Estimated by a model fitted to DFT

At the estimated r2SCAN+rVV10 level, tetragonal Ca4As2O(103)/tetragonal HgCdTe2(100) [zincblende (110)] shows an ideal work of separation of 1 J/m². According to estimated r2SCAN+rVV10, R-3m Pt2Te3(0001) on I4/mcm TlInSe2(100) (remark: this method failed a lab check: work of separation) has an ideal work of separation of 0.3 J/m². According to estimated r2SCAN+rVV10, fcc Au(110)/orthorhombic BaAg2(011) has an ideal work of separation of 1.9 J/m². According to estimated r2SCAN+rVV10, rock-salt LaBi(100)/rock-salt ErAs(100) has an ideal work of separation of 0.9 J/m². According to estimated r2SCAN+rVV10, Ta-terminated TaB2(0001) (aluminium diboride structure) covered by V(110) (remark: this method has passed no lab check, and failed one on pairs that react) has an ideal work of separation of 5.5 J/m². According to estimated r2SCAN+rVV10, Ti2N(101) (anti-rutile structure) covered by Pt(111) (remark: this method has passed no lab check, and failed one on pairs that react) has an ideal work of separation of 4.6 J/m². At the estimated r2SCAN+rVV10 level, fcc Pb(111)/trigonal Ti2O(0001) shows an ideal work of separation of 2.5 J/m². According to estimated r2SCAN+rVV10, rhombohedral AgScO2(01-12)/rhombohedral MgCN2(01-12) has an ideal work of separation of 1 J/m². According to estimated r2SCAN+rVV10, orthorhombic Ti3B4(001)/α-Pt2Si(101) has an ideal work of separation of 3.5 J/m². According to estimated r2SCAN+rVV10, fcc Al(111)/orthorhombic Sr3GeO(010) (remark: this method failed a lab check: work of separation) has an ideal work of separation of 1.2 J/m². According to estimated r2SCAN+rVV10, cubic FeNi3(111)/cubic LuPd(100) has an ideal work of separation of 3.9 J/m². According to estimated r2SCAN+rVV10, P4/mmm Ba2Nb5O9(001) on Cmcm DyCl3(001) (remark: this method failed a lab check: work of separation) has an ideal work of separation of 0.9 J/m². At the estimated r2SCAN+rVV10 level, Sr-terminated SrHfO3(101) (orthorhombic perovskite structure) covered by Os(0001) (remark: this method failed a lab check: a work of adhesion's change between two substrates) shows an ideal work of separation of 0.9 J/m². According to estimated r2SCAN+rVV10, Fm-3m Fe3Si(110) on Pbca PdSe2(001) (remark: this method failed a lab check: work of separation) has an ideal work of separation of 1.9 J/m². According to estimated r2SCAN+rVV10, rutile IrO2(101)/hexagonal Nb2AlC(0001) has an ideal work of separation of 5.8 J/m². At the estimated r2SCAN+rVV10 level, P63/mcm Zr5Al3C(10-11) on Immm RbO(011) (remark: this method failed a lab check: work of separation) shows an ideal work of separation of 1.1 J/m².